Within ML-r2SCAN, Zr(C2O4)(OH)2 (space group R-3m) is found to have an electronic permittivity of 3.00.
monoclinic Hf2UO6 (space group C2/m) was studied in ML-HSE06, where its electronic permittivity equals 4.24.
trigonal RbAlSe2O8 (space group P-3m1) was studied in ML-PBEsol+U, where its electronic permittivity equals 2.64.
Within ML-r2SCAN and r2SCAN+rVV10, trigonal SnKCl3 (space group P-3m1) is found to have an electronic permittivity of 3.36.
monoclinic InPS4 (space group C2/m) was studied in ML-r2SCAN, where its electronic permittivity by r2SCAN equals 5.60.
Within ML-r2SCAN, monoclinic UCsO3Cl (space group P2_1/m) is found to have an electronic permittivity of 3.27.
Within ML-r2SCAN and r2SCAN+rVV10, tetragonal GaAgTe2 (space group I-42d) is found to have an electronic permittivity of 9.9.
Within ML-r2SCAN, orthorhombic GaSiHSe (space group Pnma) is found to have an electronic permittivity by r2SCAN of 6.67.
monoclinic Cu6NaKS4 (space group C2/m) was studied in ML-HSE06, where its electronic permittivity equals 6.46.
Within ML-HSE06, CsYMnSe3 (space group Cmcm) is found to have an electronic permittivity of 4.85.
Within ML-PBE0, cubic ReRbO4 (space group F-43m) is found to have an electronic permittivity of 2.04.
Within ML-HSE06, MgSnH6 (space group R-3) is found to have an electronic permittivity of 3.95.
Within ML-HSE06, rhombohedral CsPb3O19P5 (space group R-3m) is found to have an electronic permittivity of 2.96.
tetragonal PdBaTe (space group I4_1md) was studied in ML-HSE06, where its electronic permittivity equals 9.2.
Within ML-r2SCAN and r2SCAN+rVV10, triclinic AlGaMnTe4 (space group P-1) is found to have an electronic permittivity of 7.89.
Within ML-HSE06, orthorhombic BiCuFe2Yb2O9 (space group Imma) is found to have an electronic permittivity of 6.29.
Within ML-HSE06, orthorhombic BiCa3As (space group Pmmn) is found to have an electronic permittivity of 9.0.
Within ML-r2SCAN, Ti2Cr3P2Pb3WO24 (space group P-1) is found to have an electronic permittivity by r2SCAN of 5.15.
Within ML-r2SCAN, Ge2WO7 (space group Pban) is found to have an electronic permittivity by r2SCAN of 3.87.
Within ML-r2SCAN, Cd3ZnNb2O9 (space group P-3m1) is found to have an electronic permittivity by r2SCAN of 5.32.
orthorhombic MoDyO4F (space group Pmc2_1) was studied in ML-r2SCAN, where its electronic permittivity equals 3.42.
rhombohedral Np3BiK4S8 (space group R-3m) was studied in ML-r2SCAN+rVV10 and HSE06, where its electronic permittivity equals 5.52.
monoclinic SnFeLa2O6 (space group P2_1/c) was studied in ML-HSE06, where its electronic permittivity equals 4.32.
trigonal MgCaLi4S2O2 (space group P-3m1) was studied in ML-r2SCAN, where its electronic permittivity equals 3.72.